Crystal & Method & Remark & Electron barrier [eV] \\
\hline
gallium arsenide/amorphous Ti$_{0.7}$Zn$_{0.3}$O$_{1.35}$ interface & ML-r²SCAN with hybrid band edges & a learned potential made the glass; this method failed a lab check & 0.86 \\